# Properties predicted by machine learning for known or invented materials

ML-r2SCAN+rVV10 with HSE06 band edges gives a fcc Pb(100)/triclinic Ca₂V₂O₇(100) Schottky contact (remark: this method failed a lab check) a Φ_Bn of 0.53 eV.
ML-r2SCAN+rVV10 with HSE06 band edges gives a hexagonal Nb₃S₄(112̄0)/tetragonal CsN₃(100) Schottky contact (remark: this method failed a lab check) a Φ_Bn of 3.21 eV.